Estimates from a network trained on simulations for materials that may not exist (not first-principles results).

Compound & Space group & Case & Theory & Remark & (+/0) level relative to the valence band maximum [eV] \\
\hline
Ge(SeO3)2 & P21/c & interstitial H & ML-r²SCAN with HSE06 band edges & further charges may be stable & 3.3 \\